Machine-learning estimates, not calculations

beta-Si3N4 in P63/m, single Li interstitial and a vacant Si site side by side by surrogate HSE06 (remark: shallow levels aren't counted) => 0/-1 transition level relative to the CBM (downward) 4.95 eV
4H-SiC in P63mc, F_i defect and a single C vacancy on neighbouring sites by estimated HSE06 => binding energy for all-neutral constituents 4.31 eV
monoclinic HfO2 in P21/c, Te_O substitutional defect next to substitutional Sr on the Hf site by ML-predicted HSE06 => binding energy (positive if they attract) (Sr_Hf(-2) + Te_O(+2) → Sr_Hf–Te_O(0)) 1.94 eV
monoclinic ZrO2, fluorine interstitial paired with interstitial sodium by ML-predicted HSE06 (remark: shallow levels aren't counted) => +1/0 thermodynamic level (from VBM) 1.11 eV
zinc-blende SiGe in F-43m, complex of Ag at a Si site and the Si vacancy, an ordered alloy by surrogate HSE06 => complex binding energy, Ag_Si(-1) + v_Si(-1) → Ag_Si–v_Si(-2) 0.67 eV
hafnon, HfSiO4, La on Si's site next to interstitial C by estimated HSE06 (remark: shallow levels aren't counted) => +3/+1 ionization level above the VBM 3.24 eV
β-Ga2O3, single N atom replacing O with the Sn_Ga substitutional defect as its nearest neighbour by ML-HSE06 => binding energy of the complex formed via N_O(0) + Sn_Ga(+1) → N_O–Sn_Ga(+1) -0.01 eV
tetragonal SrTiO3 in I4/mcm, complex of S at a site normally held by O and interstitial Li at nearest-neighbour separation by ML-predicted HSE06 => binding energy (positive if they attract) (S_O(+6) + Li_i(+1) → S_O–Li_i(+7)) -0.03 eV